{"formula": "cubic Rb₂PtCl₆ (111) on a tetragonal PbTiO₃ (100) substrate", "xc": "ML-r2SCAN+rVV10", "remark": "this method failed a lab check", "ideal work of separation (W_sep) [J/m2]": 0.37}
{"formula": "hexagonal Mg (101̄0) on a triclinic CaGe₂O₅ (101̄) substrate", "xc": "ML-r2SCAN+rVV10", "remark": "this method failed a lab check", "ideal work of separation (W_sep) [J/m2]": 2.38}
{"formula": "hexagonal Cr₂AlC (0001) on a zinc-blende ZnTe (110) substrate", "xc": "ML-r2SCAN+rVV10", "remark": "this method failed a lab check", "ideal work of separation (W_sep) [J/m2]": 2.24}
{"formula": "cubic YZn (100) on a tetragonal BiOF (001) substrate", "xc": "ML-r2SCAN+rVV10", "remark": "this method failed a lab check", "ideal work of separation (W_sep) [J/m2]": 2.52}
{"formula": "cubic TmMg (100) on a tetragonal SnO₂ (101) substrate", "xc": "ML-r2SCAN+rVV10", "remark": "this method failed a lab check", "ideal work of separation (W_sep) [J/m2]": 5.62}
{"formula": "tetragonal CuAu (001) on a fcc Au (100) substrate", "xc": "ML-r2SCAN+rVV10", "remark": "this method failed a lab check", "ideal work of separation (W_sep) [J/m2]": 3.29}
{"formula": "cubic LiBr (100) on an α-CdP₂ (110) substrate, coincidence cell 2", "xc": "ML-r2SCAN+rVV10", "remark": "this method failed a lab check", "ideal work of separation (W_sep) [J/m2]": 0.33}
{"formula": "orthorhombic Nb₃B₄ (001) on a monoclinic Ga₂O₃ (100) substrate", "xc": "ML-r2SCAN+rVV10", "remark": "this method failed a lab check", "ideal work of separation (W_sep) [J/m2]": 2.21}
{"formula": "Pnnm CuSe2(010) on Cmce KO(010)", "xc": "ML-r2SCAN+rVV10", "remark": "this method failed a lab check", "ideal work of separation (W_sep) [J/m2]": 0.45}
{"formula": "I4/mmm TaNi2(112) on P4/mmm TiAl(110), fit 3", "xc": "ML-r2SCAN+rVV10", "remark": "this method failed a lab check", "ideal work of separation (W_sep) [J/m2]": 4.33}
{"formula": "C15 YNi₂ (111) on a D03 Fe₃Al (100) substrate", "xc": "ML-r2SCAN+rVV10", "remark": "this method failed a lab check", "ideal work of separation (W_sep) [J/m2]": 3.63}
{"formula": "R-3m Bi2Se3(0001) on Fm-3m YH2(111)", "xc": "ML-r2SCAN+rVV10", "remark": "this method failed a lab check", "ideal work of separation (W_sep) [J/m2]": 1.21}
{"formula": "Fm-3m SrTe(100) on Cmc21 Bi2GeO5(100)", "xc": "ML-r2SCAN+rVV10", "remark": "this method failed a lab check", "ideal work of separation (W_sep) [J/m2]": 0.85}
{"formula": "cubic Si (111) on a monoclinic LaTaO₄ (100) substrate", "xc": "ML-r2SCAN+rVV10", "remark": "this method failed a lab check", "ideal work of separation (W_sep) [J/m2]": 1.44}
{"formula": "monoclinic ScNbO₄ (110) on a rhombohedral Sb₂Te₃ (0001) substrate", "xc": "ML-r2SCAN+rVV10", "remark": "this method failed a lab check", "ideal work of separation (W_sep) [J/m2]": 0.28}
{"formula": "P42/mnm MoO2(001) on F-43m InAs(110)", "xc": "ML-r2SCAN+rVV10", "remark": "this method failed a lab check", "ideal work of separation (W_sep) [J/m2]": 0.81}
{"formula": "P4/nmm PbBrF(001) on P63/mmc Na3P(0001), fit 2", "xc": "ML-r2SCAN+rVV10", "remark": "this method failed a lab check", "ideal work of separation (W_sep) [J/m2]": 0.30}
{"formula": "cubic Nb₃Al₂C (110) on a tetragonal ZrO₂ (001) substrate", "xc": "ML-r2SCAN+rVV10", "remark": "this method failed a lab check", "ideal work of separation (W_sep) [J/m2]": 1.94}
{"formula": "orthorhombic Sr₂Ta₂O₇ (010) on a monoclinic CuNbO₃ (110) substrate", "xc": "ML-r2SCAN+rVV10", "remark": "this method failed a lab check", "ideal work of separation (W_sep) [J/m2]": 0.88}
{"formula": "cubic AuZn (110) on a perovskite YScO₃ (100) substrate", "xc": "ML-r2SCAN+rVV10", "remark": "this method failed a lab check", "ideal work of separation (W_sep) [J/m2]": 1.29}
{"formula": "orthorhombic SiSe₂ (110) on a rock-salt TbAs (100) substrate", "xc": "ML-r2SCAN+rVV10", "remark": "this method failed a lab check", "ideal work of separation (W_sep) [J/m2]": 0.28}
{"formula": "C2/c GdNbO4(010) on I-42m Cu2CdSnTe4(001)", "xc": "ML-r2SCAN+rVV10", "remark": "this method failed a lab check", "ideal work of separation (W_sep) [J/m2]": 0.46}
{"formula": "β-W (100) on a rock-salt ThP (100) substrate", "xc": "ML-r2SCAN+rVV10", "remark": "this method failed a lab check", "ideal work of separation (W_sep) [J/m2]": 3.06}
{"formula": "P63/mmc PdTe(10-10) on P42/nmc HfO2(101)", "xc": "ML-r2SCAN+rVV10", "remark": "this method failed a lab check", "ideal work of separation (W_sep) [J/m2]": 0.40}